Surrogate-model predictions

Q: What does surrogate HSE06 give for Si occupying one C site immediately neighbouring Sb occupying one C site in C (space group Fd-3m) (remark: shallow levels aren't counted)?
A: The transition level above valence band (+2/+1) is 0.03 eV.

Q: What does estimated HSE06 give for Mn substituting for Hf paired with interstitial H in monoclinic HfO2 (remark: shallow levels aren't counted)?
A: The (-1/-2) level measured from the valence band maximum is 4.47 eV.

Q: What does estimated HSE06 give for the nearest-neighbour pair of substitutional I on the As site and a single Ge atom replacing Ga in zinc-blende GaAs (space group F-43m) (remark: shallow levels aren't counted)?
A: The +3/+1 level, VBM-referenced is 0.71 eV.

Task: estimate the ML-predicted HSE06 result for Mn substituting for Ti in the first coordination shell of Mg substituting for Ti in rutile TiO2 (remark: shallow levels aren't counted).
Answer: transition level above valence band (0/-1) 0.54 eV

Q: What does surrogate HSE06 give for the K_Ga-Nb_Ga pair in zinc-blende GaP (remark: shallow levels aren't counted)?
A: The thermodynamic charge transition level (0/-1) from the valence band is 1.16 eV.

Task: estimate the ML-predicted HSE06 result for a complex of Na on the Si site and an O atom at an interstitial site in α-quartz SiO2 (remark: shallow levels aren't counted).
Answer: ε(-2/-3) − E_V 4.98 eV

Task: estimate the ML-estimated HSE06 result for B on In's site next to a vacancy of P in cubic InP (space group F-43m) (remark: shallow levels aren't counted).
Answer: E(+3/+1) − E_VBM 0.37 eV

Task: estimate the surrogate HSE06 result for the first-neighbour pair formed by F at a site normally held by S and the Ca_Mo substitutional defect in 2H-MoS2 (remark: shallow levels aren't counted).
Answer: position of the 0/-1 level above the VBM 0.26 eV

Q: What does estimated HSE06 give for the Mo_Ga-Sc_Ga pair in wurtzite GaN (remark: shallow levels aren't counted)?
A: The +1/0 charge-state transition energy above the VBM is 2.49 eV.

Task: estimate the ML-predicted HSE06 result for a single Ca atom replacing Hf next to the Be-on-Hf substitution in HfZrO4 (space group Pc) (an ordered alloy) (remark: shallow levels aren't counted).
Answer: ε(-1/-2) − E_V 1.41 eV

Q: What does ML-estimated HSE06 give for the first-neighbour pair formed by the Mn-on-Si substitution and Mo on the Si sublattice in hafnon (HfSiO4) (remark: shallow levels aren't counted)?
A: The energy of the +2/+1 transition above the valence band top is 2.36 eV.

Q: What does ML-HSE06 give for Be substituting for In next to La at an In site in bixbyite In2O3 (remark: shallow levels aren't counted)?
A: The (+1/0) level measured from the valence band maximum is 1.04 eV.

Q: What does ML-estimated HSE06 give for Lu on the Al sublattice directly beside the Mn_Al substitutional defect in wurtzite AlN (remark: shallow levels aren't counted)?
A: The ε(+1/0) above the valence band maximum is 1.31 eV.

Task: estimate the ML-estimated HSE06 result for the Nb_Ge-V_O complex in alpha-quartz GeO2 (space group P3121) (remark: shallow levels aren't counted).
Answer: 0/-1 thermodynamic level (from VBM) 5.45 eV

Q: What does estimated HSE06 give for the first-neighbour pair formed by the Re_Al substitutional defect and Ti occupying one Al site in α-Al2O3 (remark: shallow levels aren't counted)?
A: The E(-1/-2) − E_VBM is 6.98 eV.

Task: estimate the ML-estimated HSE06 result for Sc at a site normally held by Si adjacent to interstitial Si in 4H-SiC (space group P63mc) (remark: shallow levels aren't counted).
Answer: ε(0/-1) referenced to the valence band edge 2.58 eV

Q: What does ML-HSE06 give for a Te_O substitution beside F at an O site in MgO (space group Fm-3m) (remark: shallow levels aren't counted)?
A: The position of the +5/+4 level above the VBM is 0 eV.

Task: estimate the estimated HSE06 result for a vacancy of O next to interstitial Cu in monoclinic ZrO2 (remark: shallow levels aren't counted).
Answer: E(0/-1) − E_VBM 4.79 eV

Q: What does ML-predicted HSE06 give for Pd at a Si site paired with an extra, interstitial O atom in diamond cubic Si (remark: shallow levels aren't counted)?
A: The +1/0 charge-state transition energy above the VBM is 0.14 eV.

Task: estimate the estimated HSE06 result for Ni on Si's site next to interstitial Na in zinc-blende SiGe (space group F-43m) (an ordered alloy) (remark: shallow levels aren't counted).
Answer: thermodynamic charge transition level (+1/0) from the valence band 0.16 eV

Task: estimate the ML-predicted HSE06 result for Ge on In's site next to Li on Zn's site in crystalline InGaZnO4, with Ga and Zn ordered in rows (remark: shallow levels aren't counted).
Answer: +1/0 ionization level above the VBM 0.33 eV

Task: estimate the ML-HSE06 result for a complex of Mo occupying one Ga site and Al on the Ga sublattice at nearest-neighbour separation in β-Ga2O3 (space group C2/m) (remark: shallow levels aren't counted).
Answer: +1/0 ionization level above the VBM 3.13 eV

Task: estimate the surrogate HSE06 result for Nb occupying one B site paired with F occupying one N site at nearest-neighbour distance in h-BN (space group P63/mmc) (remark: shallow levels aren't counted).
Answer: +4/+3 charge-state transition energy above the VBM 0.21 eV

Task: estimate the estimated HSE06 result for a complex of a F_O substitution and a magnesium atom occupying a zirconium site in zircon, ZrSiO4 (remark: shallow levels aren't counted).
Answer: transition level above valence band (+2/+1) 0.05 eV

Q: What does ML-predicted HSE06 give for Cl on O's site next to Na on Y's site in cubic Y2O3 (remark: shallow levels aren't counted)?
A: The (+1/-1) level measured from the valence band maximum is 1.1 eV.

Task: estimate the surrogate HSE06 result for La on the Sr sublattice as a nearest neighbour of a single N atom replacing O in tetragonal SrTiO3 (remark: shallow levels aren't counted).
Answer: energy of the +6/+5 transition above the valence band top 1.1 eV

Task: estimate the surrogate HSE06 result for the Zn_W substitutional defect and a single Nb atom replacing W side by side in 2H-WSe2 (remark: shallow levels aren't counted).
Answer: energy of the -1/-2 transition above the valence band top 0.83 eV

Task: estimate the ML-predicted HSE06 result for a complex of interstitial F and substitutional Nb on the La site at nearest-neighbour separation in rhombohedral LaAlO3 (space group R-3c) (remark: shallow levels aren't counted).
Answer: thermodynamic charge transition level (+1/0) from the valence band 3.25 eV

Q: What does ML-estimated HSE06 give for a Sr_Ga substitution next to an O interstitial in In0.5Ga0.5As, with In and Ga in alternate (001) planes (the real alloy is mostly random) (remark: shallow levels aren't counted)?
A: The transition level above valence band (0/-1) is 0.15 eV.